Predictions of a model fitted to DFT for materials that may not exist (not calculations):

ML-r²SCAN predicts that the (01-1) surface of Sc17TiIn3SbMo3O43 (P1) (from the bulk band edges) has an ionization energy of 5.05 eV.

ML-r²SCAN gives the (10-13) surface plane of Mn2Rh3Sn (P-3m1) a surface energy γ of 1.83 J/m2.

ML-r²SCAN predicts that Pt alloyed with Co (T = 800 K) has a GB segregation free energy of 0.05 eV.

an ML model of a dielectric-dependent hybrid + SOC gives the interface of LaLu0.25Al0.75O3 with PbTiO3 on a (001) SrSnO3 substrate (remark: this method failed a lab check) a valence-band offset (LaAl0.75Lu0.25O3 minus PbTiO3) of -0.88 eV.